Q: What does ML-hybrid DFT (HSE06) give for K12Zr9TeO10 [R-3]?
A: The predicted bandgap is 0.0 eV.

Q: What does ML-hybrid DFT (HSE06) give for SrZnF4 [Cmc21]?
A: The predicted bandgap is 6.9 eV.

Task: estimate the ML-hybrid DFT (HSE06) result for Cs2Ca3Br8 [C2/m].
Answer: predicted bandgap 5.8 eV

Task: estimate the ML-hybrid DFT (HSE06) result for shandite Rh3Tl2S2.
Answer: predicted bandgap 0.0 eV

Q: What does ML-hybrid DFT (HSE06) give for SnNbF6 [P-3]?
A: The predicted bandgap is 2.3 eV.

Task: estimate the ML-hybrid DFT (HSE06) result for Y6NiGe2S14 [P3].
Answer: predicted bandgap 2.8 eV

Task: estimate the ML-hybrid DFT (HSE06) result for BaAg2GaTe4 [I-42m].
Answer: predicted bandgap 0.0 eV

Task: estimate the ML-hybrid DFT (HSE06) result for K9Li3Ce6TeSe20 [P-1].
Answer: predicted bandgap 1.3 eV

Task: estimate the ML-DD-r2SCANH with spin-orbit coupling result for Y4Zr3SnO14 [R-3m].
Answer: predicted bandgap 5.8 eV

Task: estimate the ML-DD-r2SCANH with spin-orbit coupling result for Sb2O3(SO4)2 [R32].
Answer: predicted bandgap 6.0 eV

Q: What does ML-hybrid DFT (HSE06) give for SrSnN2 [I-42d]?
A: The predicted bandgap is 2.2 eV.

Q: What does ML-hybrid DFT (HSE06) give for Sn4BiPd2S8 [I4mm]?
A: The predicted bandgap is 0.0 eV.

Q: What does ML-hybrid DFT (HSE06) give for MgZnS2 [R3m]?
A: The predicted bandgap is 3.6 eV.

Q: What does ML-hybrid DFT (HSE06) give for Ba24Sr11CrO36 [Pm]?
A: The predicted bandgap is 2.5 eV.

Task: estimate the ML-hybrid DFT (HSE06) result for La12Mg3MnS6O18 [Cmc21].
Answer: predicted bandgap 2.3 eV

Task: estimate the ML-hybrid DFT (HSE06) result for MgGa2Ho2 [P63/mmc] (remark: 4f levels left out).
Answer: predicted bandgap 0.0 eV